Neural-network predictions for real and hypothetical materials:

With ML-DD-RSH-CAM, we obtain for a nitrogen vacancy in orthorhombic Mg3 Mo1 N4 (Pmn21) (remark: further charges may be stable) an acceptor ionization energy (-/0) of 4.18 eV.

With ML-HSE06+SOC, we obtain for the InxAl1−xP (x = 0.375)/Hg0.4375Zn0.5Mg0.0625S0.875Te0.125 heterojunction (substrate: AlAs0.875Sb0.125(001)) (remark: this method failed a lab check) a valence-band edge of the first layer above that of the second layer of 0.09 eV.

Calculations on monoclinic B2 Ca1 Eu2 O6 (C2/m) with ML-r²SCAN yield an electron effective mass of 0.66 mₑ.

With ML-r²SCAN with HSE06 band edges, we obtain for P on Mg's site in MgP2O6 (Pbcn) (remark: further charges may be stable) a (0/+) charge transition level above the VBM of 4.89 eV.

Calculations on Ge5As3P2N5 (C2) with ML-r²SCAN+rVV10 yield a G-modulus of 34.1 GPa.

Calculations on monoclinic O7 Rb2 Se2 (C2/c) with ML-r²SCAN (remark: without LO-TO splitting) yield a highest Γ-point phonon frequency of 961 cm⁻¹.

Calculations on TeO2(100) covered by RbLuS2(10-11) with ML-r²SCAN+rVV10 with HSE06 band edges yield a valence-band edge of the film above that of the substrate of 1.12 eV.

Calculations on an a-Ta0.6Ge0.4O2.3/InAs stack with ML-r²SCAN with hybrid band edges (remark: a learned potential made the glass; this method failed a lab check) yield a conduction-band edge of the insulator above that of the semiconductor of 2.83 eV.

Calculations on amorphous Na45Si33Sn12In10 oxide with ML-r²SCAN+rVV10 (remark: a learned potential made the glass) yield a Young's modulus E of 60 GPa.

With ML-r²SCAN, we obtain for tetragonal Ga1 Si3 Sr2 Zn4 (P-4m2) an unscreened plasma frequency of 4.42 eV.

Calculations on monoclinic Ag9 Al8 Cu3 Y4 (C2/m) with ML-r²SCAN yield a predicted electronic band gap of 0.00 eV.

With ML-r²SCAN, we obtain for orthorhombic Au1 Gd1 Si2 (Cmcm) a K_0 of 111 GPa.

Calculations on cubic C(111) covered by TiAl(101) with ML-r²SCAN+rVV10 with HSE06 band edges (remark: this method failed a lab check) yield a Schottky barrier height for electrons of 4.24 eV.

With ML-r²SCAN+rVV10, we obtain for monoclinic Cl1 Cs4 F1 I10 Tc2 (P21) a m_h of 2.48 mₑ.

Calculations on orthorhombic Ba4 Cu1 Li1 O6 (Cmcm) with ML-r²SCAN yield a m_h of 2.28 mₑ.

With ML-r²SCAN, we obtain for orthorhombic Cr12 Ga3 N6 Pt1 Zn2 (Amm2) a formation enthalpy of -0.44 eV/atom.